At the ML-DFT-r2SCAN level, Ba3Mg6Cu2PdRh (space group P4mm) shows a cohesion energy calculated with SO coupling of 2.78 eV/atom. According to ML-DFT-r2SCAN, orthorhombic Sc3InHf2 (space group Cmcm) has a cohesion energy calculated with SO coupling of 4.58 eV/atom. At the ML-DFT-r2SCAN level, monoclinic Rb2Tl2PtO6 (space group C2/m) shows a cohesion energy calculated with SO coupling of 3.48 eV/atom. According to ML-DFT-r2SCAN, monoclinic CrPd4Au (space group C2/m) has a cohesion energy calculated with SO coupling of 4.05 eV/atom. At the ML-r²SCAN+rVV10 level, monoclinic Rb4YErBi2Te8 (space group P2/m) shows a cohesion energy calculated with SO coupling of 3.23 eV/atom. At the ML-DFT-r2SCAN level, orthorhombic HfTaVSi (space group Cmcm) shows a cohesion energy calculated with SO coupling of 6.29 eV/atom. According to ML-r²SCAN+rVV10, monoclinic Rb2K3TlBr6 (space group C2/m) has a cohesion energy calculated with SO coupling of 2.96 eV/atom. At the ML-r²SCAN+rVV10 level, K2PbIr2O7 (space group C2/m) shows a cohesion energy calculated with SO coupling of 4.37 eV/atom. At the ML-DFT-r2SCAN level, trigonal Sr3Ti2IrO9 (space group P-3m1) shows a cohesion energy calculated with SO coupling of 6.07 eV/atom. According to ML-DFT-r2SCAN, tetragonal NFeSb (space group P4/nmm) has a cohesion energy calculated with SO coupling of 3.86 eV/atom. At the ML-r²SCAN+rVV10 level, triclinic O8H11Cl2NPtSe (space group P-1) shows a cohesion energy calculated with SO coupling of 3.61 eV/atom. At the ML-DFT-r2SCAN level, trigonal La8Rh3Ir (space group P-3m1) shows a cohesion energy calculated with SO coupling of 5.01 eV/atom.